Q: What does ML-DFT (r2SCAN) give for BaPdSeF2 (P4/mmm)?
A: The shear modulus is 28.3 GPa.

Task: estimate the ML-r2SCAN+rVV10 result for KPt₆Te₂ (Fmmm).
Answer: estimated band gap 0.00 eV

Q: What does ML-r2SCAN+U+rVV10 give for KTlFeCl6 (C2)?
A: The hole mass is 15.8 m_e.

Task: estimate the ML-r2SCAN+rVV10 result for K₃SbCl₆ (P2₁/c).
Answer: mean electron effective mass 2.02 m_e

Task: estimate the ML-DFT (r2SCAN) result for the (010) surface of YIrIn4 (Cmcm).
Answer: adsorption energy of NH3 by r2SCAN -0.86 eV

Q: What does ML-DFT (r2SCAN) give for CsY₇TlTeS (Imm2)?
A: The estimated band gap is 0.00 eV.

Task: estimate the ML-DFT (r2SCAN) result for LaIr₂In (P-3m1).
Answer: estimated band gap 0.00 eV

Task: estimate the ML-DFT (r2SCAN) result for the (100) surface of Sr3CaAs2O9 (C2/c) (from the bulk band edges).
Answer: ionization energy 6.01 eV

Task: estimate the ML-DFT (r2SCAN) result for Mg₃Cu₁₂Ga (P4/mmm).
Answer: plasma frequency 7.61 eV

Q: What does ML-r2SCAN with HSE06's shift give for amorphous (Hf₀.₅₄Ti₀.₃₂Zr₀.₁₄)O₂ (remark: a learned potential made the glass; this method failed a lab check)?
A: The estimated Tauc gap is 4.30 eV.

Q: What does ML-r2SCAN+rVV10 with HSE06 band edges give for I4₁/amd Sn(101) on I-43d Bi₄Si₃O₁₂(110) (remark: this method failed a lab check)?
A: The electron barrier is 1.95 eV.

Task: estimate the ML-DFT (r2SCAN) result for ScPtTmAl (C2/m).
Answer: shear modulus 41.4 GPa

Task: estimate the ML-hybrid DFT (HSE06) result for EuRh₂Mg₂ (P-31m).
Answer: estimated band gap 0.00 eV

Q: What does an ML model of a learned potential give for amorphous germanium-silicon-arsenic-selenium-sulfur (7 at.% Ge, 10 at.% Si, 47 at.% As, 7 at.% Se and 29 at.% S)?
A: The density is 3.42 g/cm³.

Q: What does ML-DFT (r2SCAN) give for EuMgZnN₂ (P3m1)?
A: The bulk modulus is 113 GPa.

Task: estimate the ML-DFT (r2SCAN) result for TiTeO₄ (Cmc2₁).
Answer: hole mass 1.99 m_e

Q: What does ML-DFT (r2SCAN) give for the iron–aluminum anti-site defect pair in FeAl₄ (Pmmn) (charge: 0)?
A: The energy to exchange two nearby atoms is 1.29 eV.

Task: estimate the ML-DFT (r2SCAN) result for amorphous Mg-Si-Al-O (cation ratio Mg:Si:Al = 56:26:18) (remark: a learned potential made the glass).
Answer: formation energy -2.95 eV/atom

Q: What does ML-DFT (r2SCAN) give for the interface between Ba₃Ir and a-Al₂O₃ (remark: a learned potential made the glass; this method failed a lab check)?
A: The effective work function is 3.24 eV.

Task: estimate the ML-DD-RSH-CAM result for interstitial C in C22H14 (P21) (remark: further charges may be stable).
Answer: transition level above valence band (+1/0) 1.62 eV

Task: estimate the ML-DFT (r2SCAN) result for hafnium(IV) fluoride (P-1).
Answer: mean electron effective mass 2.38 m_e

Q: What does ML-r2SCAN+rVV10 give for amorphous C55H40Se5 at 2.224 g/cm³ (remark: a learned potential made the glass)?
A: The formation energy is 0.22 eV/atom.

Q: What does ML-hybrid DFT (HSE06) give for a substitutional Al impurity at the Ag site in Li₂AgPO₄ (I-42m) (remark: further charges may be stable)?
A: The transition level above valence band (0/-1) is 3.92 eV.

Task: estimate the ML-hybrid DFT (HSE06) result for SrAgAuSnS4 (I-4).
Answer: estimated band gap 1.16 eV

Q: What does ML-r2SCAN+rVV10 with HSE06 band edges give for RuAl(110) on LiNbO3(11−20) (lithium niobate structure)?
A: The electron barrier is 1.06 eV.

Q: What does ML-hybrid DFT (HSE06) give for the (20-1) facet of CdNbO₃F (C2/m) (from the bulk band edges)?
A: The ionization energy is 8.01 eV.

Q: What does ML-r2SCAN+rVV10 give for Re(0001)/NaCl(001) (rock salt type) (remark: this method failed a lab check)?
A: The work of separation is 0.44 J/m².

Task: estimate the ML-r2SCAN with HSE06 band edges result for CrP2 on O-terminated diamond(001) (remark: this method failed a lab check).
Answer: electron barrier 3.00 eV

Q: What does ML-DFT (r2SCAN) give for NaSrCaTcO6 (P21212)?
A: The hole mass is 8.4 m_e.

Task: estimate the ML-r2SCAN with HSE06 band edges result for Nb3Sn on Ge(110) (remark: this method failed a lab check).
Answer: electron barrier 0.52 eV

Task: estimate the ML-r2SCAN with HSE06 band edges result for TaPd3 on H-terminated diamond(001) (remark: this method failed a lab check).
Answer: electron barrier 4.81 eV

Q: What does ML-hybrid DFT (HSE06) give for a substitutional As impurity at the Ca site in baghdadite (Ca₃ZrSi₂O₉) (remark: further charges may be stable)?
A: The transition level above valence band (+1/0) is 3.99 eV.